Neural-network predictions (not calculations)

Formula, Symmetry, System, Functional, Remark, Result
Ba4Sn2Ru2O13, P63/mmc, -, ML-vdW-DF3-opt2, -, enthalpy of formation -2.1 eV per atom
monoclinic InMg2PN4, Pc, (1 0 0) surface plane, ML-DFT-r2SCAN, -, IP 4.4 eV
CsScHf3O8, Cm, -, ML-DFT-r2SCAN, -, electron effective mass m* 1.8 m0
cubic palladium, Fm-3m, dilute limit of Fe doping, ML-DFT-r2SCAN, -, solution enthalpy referenced to the pure solute element -0.8 eV
ScCu6Si2, P-3m1, (0001) surface, ML-DFT-r2SCAN, -, work function Φ 4.1 eV
amorphous Al0.87Si0.13O0.626N0.626, -, -, ML-DFT-r2SCAN, a learned potential made the glass, total dielectric constant (electronic + ionic) 9
"β-Al0.25Sc1.75O3–β-Al0.75In0.5Ga0.75O3 heterointerface, strained to β-Al0.5In0.25Ga1.25O3 (−201)", -, -, an ML model of a dielectric-dependent hybrid+SOC, this method failed a lab check, valence-band offset (β-Al0.25Sc1.75O3 minus β-Al0.75In0.5Ga0.75O3) -0.3 eV
monoclinic Y4NiTe5PPt2, P2/m, (0 0 1) surface plane, ML-r2SCAN+rVV10, -, surface energy γ 0.6 J/m^2
rhombohedral Be6Al2Pd, R-3m, -, ML-r2SCAN+rVV10, -, predicted electronic band gap 0.0 eV
In(101) coating on Ru-terminated RuSi(111), -, -, ML-r2SCAN+rVV10, this method failed a lab check, W_sep 2.1 J/m^2
monoclinic Sc2Bi3As3Rh2O15, Cm, (1 1 0) surface plane, ML-DFT-r2SCAN, -, IP 4.8 eV
P63/mmc PdTe(10-10) on top of Pna21 ZnCl2(010), -, -, ML-r2SCAN+rVV10 with HSE06 band edges, this method failed a lab check, n-SBH 2.6 eV
K2Sr5Ca2Al2Bi8, P1, -, ML-DFT-r2SCAN, -, compression modulus 27 GPa
NbB on top of Ge(111), -, -, ML-r2SCAN with HSE06 band edges, this method failed a lab check, n-SBH 0.6 eV
tetragonal ZnCdSi2As4, I-42d, "Mg replacing Zn (Mg(Zn)), at the defect's most favorable μ limit", ML-r2SCAN with HSE06 band edges, further charges may be stable, defect formation energy with E_F halfway between the VBM and CBM 0.1 eV
amorphous SiO2/HfO2 with an oxide layer of 75% Sc and 25% Mg, -, -, ML-DFT-r2SCAN, a learned potential made the glass; this method failed a lab check; the HfO2 is largely crystalline, shift in threshold voltage -0.19 V
Ac3RhAl2O9, C2/m, -, ML-r2SCAN+U, -, compression modulus 195 GPa
Pnma BaSi2O5(100) on F-43m CdS(110), -, -, ML-r2SCAN+rVV10 with HSE06 band edges, -, valence-band offset (BaSi2O5 minus CdS) -1.3 eV
amorphous 62B2O3–38Y2O3 (mol%), -, -, ML-r2SCAN with HSE06's shift, a learned potential made the glass; this method failed a lab check, predicted Tauc bandgap E_g 6.6 eV
monoclinic Ga4Pt2Y3, C2/m, -, ML-DFT-r2SCAN, -, compression modulus 100 GPa
amorphous Si84In9Ga7 oxide, -, -, ML-r2SCAN with HSE06's shift, a learned potential made the glass; this method failed a lab check, predicted Tauc bandgap E_g 5.3 eV
"a-SiO2/(La,Sc)O_x/a-HfO2 (interlayer with La:Sc = 50:50 and 3.6×10¹⁴ cations cm⁻²)", -, -, ML-DFT-r2SCAN, a learned potential made the glass; this method failed a lab check; the HfO2 is largely crystalline, shift in threshold voltage -0.42 V
Yb3GaC, Fm-3m, -, ML-DFT-r2SCAN, -, compression modulus 59 GPa
cubic ordered Ga0.75Al0.25P, P-43m, O replacing P (O(P)), ML-DFT-HSE06, further charges may be stable, (+/0) thermodynamic transition level above the valence band edge 1.3 eV